Surrogate-model predictions

formula; symmetry; case; theory; result
4H-SiC; -; Se on C's site next to a vacancy of Si; estimated HSE06; binding energy (positive if they attract) (Se_C(+1) + v_Si(-2) → Se_C–v_Si(-1)) 5.48 eV
monoclinic HfO2; P21/c; complex of niobium substituting for hafnium and titanium replacing a hafnium atom; estimated HSE06; binding energy with the Fermi level at mid-gap 0.08 eV